Rough figures, taken from calculations and perturbed at random.

For Al on Zn's site next to Mg on Zn's site in InGaZnO4 (P2/m, an ordered alloy), approximate DFT-HSE06 gives the binding energy E_b (energy cost of separating the pair) for neutral pair from neutral constituents as 0.6 eV.
The approximate DFT-HSE06 number for the binding energy E_b (energy cost of separating the pair) for neutral pair from neutral constituents of the Sc–P complex (Sc_{Si}–P_{Si}) in 4H-carborundum is 3.3 eV.
In approximate DFT-HSE06, the binding energy E_b (energy cost of separating the pair) for neutral pair from neutral constituents associated with the vacancy–C complex (Vac_{N}–C_{N}) in cubic boron nitride (remark: C_N–v_N can rearrange into a lower defect; v_N can rearrange into a lower defect) is 4.7 eV.
Approximate DFT-HSE06 | the Mg–Ge complex (Mg_{Ga}–Ge_{Ga}) in gallium mononitride | binding energy E_b (energy cost of separating the pair) for neutral pair from neutral constituents | 3.47 eV
For the binding energy E_b (energy cost of separating the pair) for neutral pair from neutral constituents for P on Si's site next to a vacancy of O in HfSiO4 (I41/amd), the approximate DFT-HSE06 value is 2.04 eV.
If approximate DFT-HSE06 is used for the Be–Fe complex (Be_{i}–Fe_{Ga}) in gallium mononitride, the resulting binding energy E_b (energy cost of separating the pair) for neutral pair from neutral constituents is about 2.85 eV.
Here the binding energy E_b (energy cost of separating the pair) for neutral pair from neutral constituents for the H–B complex (H_{i}–B_{Si}) in elemental silicon is given by approximate DFT-HSE06 as about 1.61 eV.
Modelling the S–As complex (S_{O}–As_{Si}) in α-quartz silicon(IV) oxide (P3221) with approximate DFT-HSE06, one finds that the binding energy E_b (energy cost of separating the pair) for neutral pair from neutral constituents is about 0.9 eV.
The approximate DFT-HSE06 binding energy E_b (energy cost of separating the pair) for neutral pair from neutral constituents for Ca on Al's site next to interstitial Cu in alpha-Al2O3 (R-3c) is 6.71 eV.
Estimated binding energy E_b (energy cost of separating the pair) for neutral pair from neutral constituents for the Si–Si complex (Si_{B}–Si_{As}) in cubic boron monoarsenide (approximate DFT-HSE06): about 2.34 eV.
Density functional theory with approximate DFT-HSE06 puts the binding energy E_b (energy cost of separating the pair) for neutral pair from neutral constituents for the Sr–F complex (Sr_{Zr}–F_{O}) in baddeleyite (zirconium(IV) oxide) (remark: the host may rearrange around Sr_Zr(0)) at 4.18 eV.
Approximate DFT-HSE06 binding energy E_b (energy cost of separating the pair) for neutral pair from neutral constituents for the F–Cd complex (F_{i}–Cd_{Ga}) in gallium mononitride (remark: Cd_Ga–F_i can rearrange into a lower defect; F_i can rearrange into a lower defect): about 0.65 eV.
With exchange and correlation described by approximate DFT-HSE06, the binding energy E_b (energy cost of separating the pair) for neutral pair from neutral constituents for Al on Hf's site next to N on O's site in HfZrO4 (Pc, an ordered alloy) is 1.5 eV.
The approximate DFT-HSE06 number for the binding energy E_b (energy cost of separating the pair) for neutral pair from neutral constituents of the vacancy–Hf complex (Vac_{O}–Hf_{Ga}) in beta-gallium sesquioxide is 0.01 eV.
If approximate DFT-HSE06 is used for S on N's site next to Sc on Al's site in wurtzite AlN (P63mc), the resulting binding energy E_b (energy cost of separating the pair) for neutral pair from neutral constituents is about 0.30 eV.
In the case of the S–Mg complex (S_{O}–Mg_{Si}) in α-quartz silicon(IV) oxide (P3221) (remark: the host may rearrange around Mg_Si(0)), the binding energy E_b (energy cost of separating the pair) for neutral pair from neutral constituents from approximate DFT-HSE06 is about 3.7 eV.
Our approximate DFT-HSE06 estimate of the binding energy E_b (energy cost of separating the pair) for neutral pair from neutral constituents for the Li–B complex (Li_{i}–B_{Ga}) in gallium mononitride is about 0.2 eV.
Here the binding energy E_b (energy cost of separating the pair) for neutral pair from neutral constituents for the Zn–Sn complex (Zn_{In}–Sn_{In}) in indium monophosphide is given by approximate DFT-HSE06 as about 1.9 eV.
